At the ML-r2SCAN+rVV10 level, neutral V(Sc) in Sc2SnO5 (Cmc21) (Sc-rich conditions) shows a formation energy of 14.08 eV.
According to ML-r2SCAN meta-GGA, the amorphous ZrO2/crystalline MoPd interface (remark: a learned potential made the glass; this method failed a lab check) has an effective work function of 4.26 eV.
According to ML-r2SCAN meta-GGA, Ta3Ir5S2 (R-3m) has a bulk modulus of 176 GPa.
At the ML model of a dielectric-dependent hybrid+SOC level, the PbSnO3–Pb0.5Ba0.5TiO3 heterointerface grown on KTaO3(001) (remark: this method failed a lab check) shows an electron barrier from the first layer into the second of -0.25 eV.